ML estimates for materials that may not exist (not calculations).

* Fm-3m NaCl(110) on P-1 Bi4O7(010): ML-r2SCAN+rVV10 (remark: this method failed a lab check) separation work 0.51 J/m2
* cubic TmMg(100)/orthorhombic AlGaN2(100) [wurtzite (11-20)]: ML-r2SCAN+rVV10 (remark: this method failed a lab check) separation work 3.10 J/m2
* cubic ZrMo2(100)/cubic LaN(100): ML-r2SCAN+rVV10 (remark: this method failed a lab check) separation work 2.76 J/m2
* hexagonal TaB2(0001)/trigonal Se(10-10): ML-r2SCAN+rVV10 (remark: this method failed a lab check) separation work 4.13 J/m2
* cubic Li2Se(111)/tetragonal Hf5Te4(110): ML-r2SCAN+rVV10 (remark: this method failed a lab check) separation work 0.54 J/m2
* tetragonal TaP(001)/tetragonal Ba4Sb2O(001): ML-r2SCAN+rVV10 (remark: this method failed a lab check) separation work 1.55 J/m2
* P-4m2 AlInAs2(100) [zincblende (110)] on R-3m Y2C(0001), fit 2: ML-r2SCAN+rVV10 (remark: this method failed a lab check) separation work 2.26 J/m2
* trigonal MgBr2(0001)/tetragonal Cs2HgO2(101), fit 2: ML-r2SCAN+rVV10 (remark: this method failed a lab check) separation work 0.12 J/m2
* P4/nmm NaMgAs(101) on Pn-3m Cu2O(111): ML-r2SCAN+rVV10 (remark: this method failed a lab check) separation work 1.31 J/m2
* antifluorite Li2O(111)/orthorhombic Ag3PSe4(010): ML-r2SCAN+rVV10 (remark: this method failed a lab check) separation work 0.29 J/m2
* tetragonal TaO2(110)/hexagonal Zr5Si3(10-10), fit 2: ML-r2SCAN+rVV10 (remark: this method failed a lab check) separation work 2.94 J/m2
* δ-Ni2Si(100)/perovskite GdScO3(001): ML-r2SCAN+rVV10 (remark: this method failed a lab check) separation work 2.13 J/m2